Properties predicted by machine learning for real and hypothetical materials (not simulated directly)

BaCoO2 (C2, no. 5), temperature: 300 by ML-DFT (r2SCAN) → average lattice thermal conductivity κ_L at 300 K without isotope scattering (Boltzmann transport equation, r2SCAN) 1.9 W m-1 K-1